Formula	Space group	Case	Theory	Remark	Result
CdGa<sub>2</sub>Se<sub>3</sub>	#12	-	ML-r2SCAN meta-GGA	-	mean lattice thermal conductivity with one isotope of each element at 300 K by the Boltzmann equation in r2SCAN 3.7 W/(m K)
RbIn<sub>5</sub>S<sub>8</sub>	#12	-	ML-DD-RSH-CAM with spin-orbit coupling	-	predicted band gap 2.76 eV
a-TeS (atomic ratio Te:S = 80:20)	-	-	ML-HSE06 hybrid DFT	a learned potential made the glass	predicted gap without tail states 1.19 eV
Hf3Au	Pm-3n	-	ML-r2SCAN meta-GGA	without LO-TO splitting	highest zone-center phonon 180 cm⁻¹
Zr<sub>26</sub>MoO<sub>54</sub>	#225	at a temperature of 300 K	ML-r2SCAN+U	-	isotopically pure lattice thermal conductivity 5.2 W/(m K)
Sc<sub>2</sub>Nb<sub>5</sub>C<sub>5</sub>	#2	interchange of one Sc atom and one Nb atom, charge: 0	ML-r2SCAN meta-GGA	-	energy to exchange two nearby atoms 0.33 eV
K2NaInO3	P21/c	(100) surface, from the bulk band edges	ML-HSE06 hybrid DFT	-	ionization energy 4.28 eV
Co<sub>4</sub>O<sub>7</sub>	#12	-	ML-r2SCAN+U	-	hole mass 3.3 m_e
MgHf<sub>2</sub>Zr<sub>2</sub>(011) surface	#63	-	ML-RPBE	-	work function 3.56 eV
MnRuGe<sub>4</sub>	#140	-	ML-r2SCAN meta-GGA	-	plasma frequency 2.24 eV
BiZr<sub>6</sub>As<sub>3</sub>	#11	neutral vacancy on the As sublattice (V<sub>As</sub>), arsenic-rich environment	ML-r2SCAN meta-GGA	-	formation energy 3.99 eV
Hf<sub>6</sub>Ge<sub>3</sub>As<sub>2</sub>C<sub>8</sub>	#47	-	ML-r2SCAN meta-GGA	-	phonon-limited resistivity at 300 K 16.8 μΩ cm